Estimates for ideal, clean interfaces

| crystal | functional | remark | W_sep [J/m^2] |
|---|---|---|---|
| Cu3Ge(001)/TiS3(001) stack | surrogate r2SCAN+rVV10 | this method failed a lab check: work of separation | 0.8 |
| SrHg(100)/Ni3Sn4(100) stack | surrogate r2SCAN+rVV10 | - | 2.05 |
| Cu(110)/Cu2O(110) stack | surrogate r2SCAN+rVV10 | this method failed a lab check: work of separation | 2.66 |
| Pm-3m Ni3Si(111) on P6222 TaGe2(0001) | surrogate r2SCAN+rVV10 | - | 4.09 |
| P63mc BeO(11-20) on R-3m RbLaSe2(10-14) | surrogate r2SCAN+rVV10 | - | 0.42 |
| Hf3Si2(110)/Fe(110) stack | surrogate r2SCAN+rVV10 | - | 4.26 |
| P63/mmc Tc(10-11) on P-31m Ta2N(10-10) | surrogate r2SCAN+rVV10 | - | 4.69 |
| film of Pd(111) on C49-structured HfSi2(111) | surrogate r2SCAN+rVV10 | this method has passed no lab check, and failed one on pairs that react | 4.27 |
| Pm-3m RuAl(111) on P6/mmm AlB2(0001) | surrogate r2SCAN+rVV10 | - | 5.13 |
| NdB6(111)/TaN(11-20) (P-6m2) stack | surrogate r2SCAN+rVV10 | - | 3.11 |
| PtCoO2(0001)/HfRu(111) stack | surrogate r2SCAN+rVV10 | - | 5.63 |
| TaNi2(001)/BaZnF4(010) stack | surrogate r2SCAN+rVV10 | this method failed a lab check: work of separation | 0.54 |
| Pm-3m VRh3(100) on Fm-3m Au(110) | surrogate r2SCAN+rVV10 | - | 3.65 |
| KYS2(10-14)/ZnGa2O4(100) stack | surrogate r2SCAN+rVV10 | - | 1.25 |
| Li3TaO4(001)/Cu2ZnGeTe4(001) stack | surrogate r2SCAN+rVV10 | - | 0.77 |
| Ti(10-11)/PbS(111) stack | surrogate r2SCAN+rVV10 | this method failed a lab check: work of separation | 2.78 |
| P63/mmc Ta4AlC3(0001) on R-3c Al2O3(0001) | surrogate r2SCAN+rVV10 | this method failed a lab check: work of separation | 1.39 |
| BaPdS2(110)/FeSe2(001) stack | surrogate r2SCAN+rVV10 | - | 0.71 |
| Zr(0001) on GaN(10−10) (wurtzite structure) | surrogate r2SCAN+rVV10 | this method failed its lab check | 3.1 |
| film of Ce(001) on CrB-structured TaB(111) | surrogate r2SCAN+rVV10 | this method has passed no lab check, and failed one on pairs that react | 3.45 |
| ZrTe5(010)/Fe(110) stack | surrogate r2SCAN+rVV10 | - | 1.45 |
| ScB2(0001)/NbAs2(001) stack | surrogate r2SCAN+rVV10 | - | 3.83 |
| Ca(100)/SrTl(110) stack | surrogate r2SCAN+rVV10 | - | 1.13 |
| Bi(0001) on Ta-ended Ta2N(10−11) (ε-Fe2N structure) | surrogate r2SCAN+rVV10 | this method has passed no lab check, and failed one on pairs that react | 2.57 |